Predictions of a model fitted to DFT for materials that may not exist (not calculations):

C17H11N5O2 (space group Cmm2); ML-r²SCAN+rVV10; G-modulus 5.5 GPa
La3O14Ti4Y (space group P1); ML-DFT-r2SCAN; G-modulus 82 GPa